Machine-learning estimates, not calculations

crystal, method, remark, ideal work of separation [J/m2]
Pd(111) (Fm-3m) on MgAg(110) (Pm-3m), ML-predicted r2SCAN+rVV10, -, 3.35
film of Pb(001) on delafossite-type PtCoO2(11−20), ML-predicted r2SCAN+rVV10, "this method has passed no lab check, and failed one on pairs that react", 1.65
film of Ir(111) on ilmenite-type ZnTiO3(10−14), ML-predicted r2SCAN+rVV10, this method failed a lab check: a work of adhesion's change between two substrates, 1.44
GaN(10-10) (P6_3mc) on B6As(0001) (R-3m), ML-predicted r2SCAN+rVV10, -, 3.67
GaSe(0001) (P-6m2) on TbVO4(110) (I4_1/amd), ML-predicted r2SCAN+rVV10, -, 0.24
Rb3AuO(110) (Pm-3m) on YAlO3(001) (Pnma), ML-predicted r2SCAN+rVV10, -, 0.44
P-3m1 SiTe2(10-10) on I4/mmm Bi2O2Se(112), ML-predicted r2SCAN+rVV10, this method failed a lab check: work of separation, 0.36
TbZn(100) (Pm-3m) on SrZn2P2(0001) (P-3m1), ML-predicted r2SCAN+rVV10, this method failed a lab check: work of separation, 2.17
Pm-3m PrMg(111) on Pm-3m VRh3(111), ML-predicted r2SCAN+rVV10, -, 3.42
Ge(111) (Fd-3m) on Pd3P2S8(0001) (P-3m1), ML-predicted r2SCAN+rVV10, -, 0.39
film of TiN(001) on N-terminated antiperovskite-type Ti3AlN(111), ML-predicted r2SCAN+rVV10, "this method has passed no lab check, and failed one on pairs that react", 2.14
PtTe2(0001) (P-3m1) on Pr2O2Te(101) (I4/mmm), ML-predicted r2SCAN+rVV10, this method failed a lab check: work of separation, 0.5
HoTe(100) (Fm-3m) on Ga2AsP(100) (P-4m2) [zincblende (110)], ML-predicted r2SCAN+rVV10, this method failed a lab check: work of separation, 0.92
Fm-3m BaSe(100) on P4/nmm NaMgAs(001), ML-predicted r2SCAN+rVV10, -, 0.36
film of Au(001) on rock salt-type LiF(110), ML-predicted r2SCAN+rVV10, this method failed a lab check: a work of adhesion's change between two substrates, 0.5
PtGe2(010) (Pnnm) on Ca3WO6(001) (P2_1/c), ML-predicted r2SCAN+rVV10, this method failed a lab check: work of separation, 1.37
FeAl3Si2(001) (Pbcn) on Ta2B(001) (I4/mcm), ML-predicted r2SCAN+rVV10, -, 4.33
Fm-3m NaCl(100) on I4/mcm RbN3(001), ML-predicted r2SCAN+rVV10, -, 0.28
Mo3Si(100) (Pm-3n) on GeO2(01-11) (P3_121), ML-predicted r2SCAN+rVV10, this method failed a lab check: work of separation, 2.78
film of Ti(0001) on cubic perovskite-type KMgF3(110), ML-predicted r2SCAN+rVV10, this method failed a lab check: a work of adhesion's change between two substrates, 1.02
Ti5Te4(110) (I4/m) on PbClF(001) (P4/nmm), ML-predicted r2SCAN+rVV10, this method failed a lab check: work of separation, 0.27
Ta3AlC2(0001) (P6_3/mmc) on NbRu(110) (P4/mmm), ML-predicted r2SCAN+rVV10, -, 5.61
NdMg2(111) (Fd-3m) on Hf2Ge(112) (I4/mcm), ML-predicted r2SCAN+rVV10, -, 2.62
Pmn21 AgCd2GaS4(010) on R-3m Ba2NF(01-12), ML-predicted r2SCAN+rVV10, -, 0.65
MoO2(100) (P4_2/mnm) on BiGaO3(010) (Pcca), ML-predicted r2SCAN+rVV10, this method failed a lab check: work of separation, 0.58
YRh2(110) (Fd-3m) on Nb3B2(110) (P4/mbm), ML-predicted r2SCAN+rVV10, -, 4.38
Im-3m Mo(110) on P-3m1 Nd2O3(0001), ML-predicted r2SCAN+rVV10, this method failed a lab check: work of separation, 1.68
Pt2Te3(0001) (R-3m) on NbTe4(100) (P4/mcc), ML-predicted r2SCAN+rVV10, -, 0.33
YCu5(10-10) (P6/mmm) on MoC(11-20) (P-6m2), ML-predicted r2SCAN+rVV10, -, 3.64
P42/mnm SnO2(101) on Fdd2 Sr3P4(010), ML-predicted r2SCAN+rVV10, -, 1.54
SmRh(111) (Pm-3m) on Ni3Ge(100) (Pm-3m), ML-predicted r2SCAN+rVV10, -, 3.78
P63/mmc Ti2GaC(0001) on Pm-3m PrHg(110), ML-predicted r2SCAN+rVV10, -, 2.73